Surrogate-model predictions

[surrogate r²SCAN+rVV10] film of P4/mmm MnAl (001) on R-3m LaCuO2 (01-12) (remark: this method failed a lab check: work of separation): work of interfacial separation = 1.7 J/m2
[surrogate r²SCAN+rVV10] P63/mmc Pt2Si3(0001) on Fm-3m K2PdCl6(111) (remark: this method failed a lab check: work of separation): work of interfacial separation = 1.2 J/m2
[surrogate r²SCAN+rVV10] film of Fd-3m LiGa (100) on P4/mmm NbRu (101): work of interfacial separation = 2.8 J/m2
[surrogate r²SCAN+rVV10] film of Pm-3m TmTl (110) on Pn-3m Cu2O (110) (remark: this method failed a lab check: work of separation): work of interfacial separation = 3.2 J/m2
[surrogate r²SCAN+rVV10] film of Pm-3n V3Ge (110) on Fd-3m LaRh2 (111): work of interfacial separation = 3.7 J/m2
[surrogate r²SCAN+rVV10] La(001) on OsB2(110) (ruthenium diboride structure) (remark: this method has passed no lab check, and failed one on pairs that react): work of separation (WoS) = 2.9 J/m2
[surrogate r²SCAN+rVV10] film of Fm-3m LaH2 (110) on Pm-3m ScAl3 (111): work of interfacial separation = 1.2 J/m2
[surrogate r²SCAN+rVV10] film of P63/mmc BaAgP (0001) on I4/mmm Pr2O2Te (101): work of interfacial separation = 0.9 J/m2
[surrogate r²SCAN+rVV10] Sr (001) on a B-terminated aluminium diboride-type ZrB2 (0001) substrate (remark: this method has passed no lab check, and failed one on pairs that react): work of separation (WoS) = 3 J/m2
[surrogate r²SCAN+rVV10] film of Fm-3m Al (111) on P63/mmc Nb2AlC (10-10): work of interfacial separation = 2.2 J/m2
[surrogate r²SCAN+rVV10] Pm-3m ScPt(111) on R-3m Ba2NF(10-14) (remark: this method failed a lab check: work of separation): work of interfacial separation = 1.6 J/m2
[surrogate r²SCAN+rVV10] Pnma SrRuO3(100) on Fm-3m CdO(100) (remark: this method failed a lab check: work of separation): work of interfacial separation = 1.2 J/m2
[surrogate r²SCAN+rVV10] film of P4/nmm LaCuOSe (101) on F-43m ZnS (110): work of interfacial separation = 0.5 J/m2
[surrogate r²SCAN+rVV10] film of Fd-3m Bi2Ru2O7 (111) on P-3m1 MgI2 (0001) (remark: this method failed a lab check: work of separation): work of interfacial separation = 0.4 J/m2
[surrogate r²SCAN+rVV10] film of Pnma IrGe (001) on I41md NbP (001): work of interfacial separation = 3.8 J/m2
[surrogate r²SCAN+rVV10] film of P63/mmc Na3Sb (10-10) on P42/mnm ZnSb2O6 (101): work of interfacial separation = 1.3 J/m2
[surrogate r²SCAN+rVV10] film of Pnnm CrB4 (001) on P63/mmc Be (10-11): work of interfacial separation = 3.8 J/m2
[surrogate r²SCAN+rVV10] film of P4/mmm NbRu (101) on I4/mmm HfH2 (112): work of interfacial separation = 3 J/m2
[surrogate r²SCAN+rVV10] film of P4/mmm TiAl (001) on I4/mcm Ni2B (101): work of interfacial separation = 5 J/m2
[surrogate r²SCAN+rVV10] P63/mmc AuSn(10-11) on P-62m Pd2Si(0001): work of interfacial separation = 2.1 J/m2
[surrogate r²SCAN+rVV10] film of Im-3m V (111) on Pm-3m RuAl (111): work of interfacial separation = 8 J/m2
[surrogate r²SCAN+rVV10] film of Pmmn Cu3Sn (100) on Fm-3m Ca (110): work of interfacial separation = 1.9 J/m2
[surrogate r²SCAN+rVV10] film of P4/mbm Nb3Si2 (100) on Cmcm Al2TiO5 (011) (remark: this method failed a lab check: work of separation): work of interfacial separation = 1.7 J/m2
[surrogate r²SCAN+rVV10] Cu (001) on a SiO2 (0001) (quartz type) substrate (remark: this method failed a lab check: a work of adhesion's change between two substrates): work of separation (WoS) = 0.4 J/m2